Machine-learning estimates, not calculations

estimated hybrid DFT (HSE06) predicts that substitutional arsenic on the nitrogen site next to substitutional magnesium on the silicon site in β-silicon nitride has a binding energy of the complex (EF at the VBM, isolated defects minus complex) of 5.38 eV.
ML-estimated hybrid DFT (HSE06) gives interstitial nickel (Ni_{i}) diffusion in BAs (boron arsenide) (F-43m, cubic) (zinc-blende, doubly positive) a migration barrier of 1.88 eV.
ML-predicted hybrid DFT (HSE06) predicts that substitutional boron on the yttrium site next to substitutional zinc on the yttrium site in bixbyite yttria has a binding energy of the complex ((B_{Y}-Zn_{Y})[+2] from B_{Y}[+1] + Zn_{Y}[+1], isolated defects minus complex) of 0.95 eV.
surrogate hybrid DFT (HSE06) predicts that substitutional chlorine next to interstitial carbon in C (carbon) (Fd-3m, cubic) (remark: shallow levels aren't counted) has a charge-state transition level (0/−1) referenced to the VBM of 3.94 eV.
surrogate hybrid DFT (HSE06) gives substitutional germanium on the silicon site next to interstitial vanadium in 3C-silicon carbide (F-43m, cubic) a binding energy of the complex (neutral pair from neutral constituents, isolated defects minus complex) of -0.01 eV.
ML-DFT (r2SCAN) predicts that V_{Si}-mediated Ba_{Si} diffusion in Si (silicon) (Fd-3m, cubic) (diamond-cubic, net charge 0) has a migration barrier of 2.34 eV.
ML-hybrid DFT (HSE06) predicts that substitutional niobium on the hafnium site next to interstitial fluorine in monoclinic hafnia has a binding energy of the complex (EF at the CBM, isolated defects minus complex) of -0.03 eV.
ML-predicted hybrid DFT (HSE06) gives interstitial beryllium next to interstitial potassium in hexagonal lanthana (P-3m1, trigonal) (remark: shallow levels aren't counted) a charge-state transition level (+1/−1) referenced to the VBM of 5.15 eV.